Approximate values: calculated results with some random noise added.

Modelling thallium occupying Ge or Si lattice sites at the interface of germanium on (001)-oriented silicon (1.69 x 10^14 cm^-2) with approximate r²SCAN, one finds that the energy at the substitutional site in the second Si atomic layer relative to the main interface site is about 0.4 eV.
Note on the crystalline Au₃Ta–amorphous zirconia interface, interfacial oxygen 4.5 nm⁻² (remark: a learned potential made the glass): work of separation with slabs frozen at the interface geometry with approximate r²SCAN is 3.1 J/m^2.
The approximate HSE number for the Ec − ε(−/2−) of the Hᵢ–V_W center in 2H-WSe₂ (P6₃/mmc, #194) is 0.33 eV.
Q: What is the approximate r2SCAN+rVV10 with HSE06 band edges CBO (HfSe₂ relative to ZrS₂) for a hafnium diselenide/zirconium disulfide heterobilayer? A: 0.46 eV.
If approximate HSE is used for the S_O–Hf_Si center in quartz (SiO₂) (P3₂21, #154), the resulting E_bind for neutral pair from neutral constituents (energy released on pairing) is about 0.12 eV.
When the Hf_In–F_O center in monoclinic InGaZnO₄ (P2/m, #10, ordered alloy phase) is treated with approximate HSE, the E_bind for neutral pair from neutral constituents (energy released on pairing) is about 0.1 eV.
For the Ec − ε(2+/+) of the Se_Si–Se_Si center in diamond cubic Si (Fd3̄m, #227), approximate HSE yields 0.4 eV.
Evaluating the Em in the (0 0 1) plane for migration of the nickel interstitial in rhombohedral LiTaO₃ (R3c, #161, q=0) with approximate r²SCAN gives 0.7 eV.
What does approximate r²SCAN give for the metastable ε(+/0) − Ev of a vacancy of Si next to interstitial O in β-Si3N4 (P63/m) (remark: v_Si–O_i(0) can rearrange into a lower defect; v_Si–O_i can rearrange into a lower defect)? about -0.16 eV.
What does approximate HSE give for the E_bind for neutral pair from neutral constituents (energy released on pairing) of In on Sn's site next to K on Sn's site in alpha-SnO (P4/nmm)? 0.3 eV.
For a system consisting of rhombohedral RbDyS₂(0001) on rhombohedral barium hexafluoronickelate(IV) (112̄0) (remark: 4f levels left out), the approximate r2SCAN+rVV10 with HSE06 band edges VBO (RbDyS₂ relative to BaNiF₆) is about 2.9 eV.
For the energy to transfer the dopant from the Si₀.₅Ge₀.₅ interior to the interface of Si₀.₅Ge₀.₅ on (111) Si with Ga substitution for either Ge or Si at the interface (1.95 x 10^14 cm^-2) (remark: the alloy is an ordered stand-in), approximate HSE yields about 0.1 eV.
Method: approximate PBE0; property: ε(2+/+) − Ev; structure: the N_O–Al_Si center in low quartz (SiO₂) (remark: the host may rearrange around Al_Si–N_O(+2)); value: 0.6 eV.
